Surrogate-model predictions

[surrogate r2SCAN+rVV10] film of HfB₁₂(100) [Fm3̄m] on RbAgO(110) [I4/mmm] (remark: this method failed a lab check: work of separation): W_sep = 0.8 J m-2
[surrogate r2SCAN+rVV10] film of ZrB₂(0001) [P6/mmm] on AgInSe₂(103) [I4̄2d] (remark: this method failed a lab check: work of separation): W_sep = 3 J m-2
[surrogate r2SCAN+rVV10] P63/mmc Zr(0001) on Fm-3m Co2MnGa(110): W_sep = 4.3 J m-2
[surrogate r2SCAN+rVV10] film of VN(100) [Fm3̄m] on TaN(112̄0) [P6̄m2]: W_sep = 3.5 J m-2
[surrogate r2SCAN+rVV10] film of SrMg₂Bi₂(0001) [P3̄m1] on Ge₂Sb₂Te₅(0001) [P3̄m1]: W_sep = 0.4 J m-2
[surrogate r2SCAN+rVV10] film of Pt₃Ge(101) [I4/mcm] on Pt(100) [Fm3̄m]: W_sep = 3.7 J m-2
[surrogate r2SCAN+rVV10] film of ScPd₃(100) [Pm3̄m] on Li(100) [Im3̄m]: W_sep = 2.7 J m-2
[surrogate r2SCAN+rVV10] film of LiF(100) [Fm3̄m] on PbSe(110) [Fm3̄m]: W_sep = 0.3 J m-2
[surrogate r2SCAN+rVV10] film of Mo₂GaC(0001) [P6₃/mmc] on YSi₂(101) [I4₁/amd]: W_sep = 3.9 J m-2
[surrogate r2SCAN+rVV10] film of Ti₅Si₃(101̄1) [P6₃/mcm] on KAuO₂(011) [Pmmm] (remark: this method failed a lab check: work of separation): W_sep = 4.8 J m-2
[surrogate r2SCAN+rVV10] I4/mmm La2BiO2(101) on P-3m1 SiTe2(01-11): W_sep = 1.1 J m-2
[surrogate r2SCAN+rVV10] film of HfB₁₂(111) [Fm3̄m] on Ti₂O(0001) [P3̄m1]: W_sep = 8.8 J m-2
[surrogate r2SCAN+rVV10] Na(110)/YAlO₃(001) (orthorhombic perovskite type) interface (remark: this method failed a lab check: a work of adhesion's change between two substrates): W_sep = 0.7 J m-2
[surrogate r2SCAN+rVV10] Mg(0001)/TiO₂(101) (anatase structure) interface (remark: this method failed a lab check: a work of adhesion's change between two substrates): W_sep = 1.1 J m-2
[surrogate r2SCAN+rVV10] film of KMgH₃(110) [Pm3̄m] on CuBSe₂(101) [I4̄2d]: W_sep = 1.2 J m-2
[surrogate r2SCAN+rVV10] film of GaSb(100) [F4̄3m] on Ba₂ZrO₄(001) [I4/mmm]: W_sep = 1 J m-2
[surrogate r2SCAN+rVV10] Cmcm Fe3Al2Si4(001) on P63/mmc Ti2AlC(0001): W_sep = 4.3 J m-2
[surrogate r2SCAN+rVV10] film of Bi₂Al₄O₉(001) [Pbam] on La₂O₂Te(102) [I4/mmm]: W_sep = 0.8 J m-2
[surrogate r2SCAN+rVV10] P6/mmm ScB2(10-11) on Fm-3m PbTe(111) (remark: this method failed a lab check: work of separation): W_sep = 1.4 J m-2
[surrogate r2SCAN+rVV10] Co(0001)/Hf-terminated SrHfO₃(010) (orthorhombic perovskite type) interface (remark: this method failed a lab check: a work of adhesion's change between two substrates): W_sep = 1.5 J m-2
[surrogate r2SCAN+rVV10] film of Zr₅Si₃(101̄0) [P6₃/mcm] on ScPt(110) [Pm3̄m]: W_sep = 3.3 J m-2
[surrogate r2SCAN+rVV10] film of SrTl(100) [Pm3̄m] on As₂Te₃(001) [C2/m] (remark: this method failed a lab check: work of separation): W_sep = 1.7 J m-2
[surrogate r2SCAN+rVV10] film of PdTe(101̄0) [P6₃/mmc] on Pt₂Si(112) [I4/mmm]: W_sep = 1.9 J m-2
[surrogate r2SCAN+rVV10] film of Ti₃AlC₂(0001) [P6₃/mmc] on YbSi₂(112̄0) [P6/mmm]: W_sep = 3.2 J m-2
[surrogate r2SCAN+rVV10] film of Er(101̄0) [P6₃/mmc] on ZrSe₂(0001) [P3̄m1] (remark: this method failed a lab check: work of separation): W_sep = 2.3 J m-2
[surrogate r2SCAN+rVV10] film of ScNi₂(111) [Fd3̄m] on SrS(100) [Fm3̄m] (remark: this method failed a lab check: work of separation): W_sep = 1.2 J m-2
[surrogate r2SCAN+rVV10] Pm-3m LuMg(110) on Fm-3m SnTe(100) (remark: this method failed a lab check: work of separation): W_sep = 1.8 J m-2
[surrogate r2SCAN+rVV10] film of SrUO₄(011̄2) [R3̄m] on RbYS₂(112̄0) [R3̄m]: W_sep = 0.9 J m-2
[surrogate r2SCAN+rVV10] film of Li₂Se(110) [Fm3̄m] on MgSiAs₂(101) [I4̄2d]: W_sep = 0.6 J m-2
[surrogate r2SCAN+rVV10] film of Ru(0001) [P6₃/mmc] on In(001) [I4/mmm]: W_sep = 2.9 J m-2
[surrogate r2SCAN+rVV10] film of Ti₅Te₄(110) [I4/m] on Ca₂Si(001) [Pnma] (remark: this method failed a lab check: work of separation): W_sep = 0.8 J m-2
[surrogate r2SCAN+rVV10] film of CuSe₂(010) [Pnnm] on Sb(0001) [R3̄m]: W_sep = 0.4 J m-2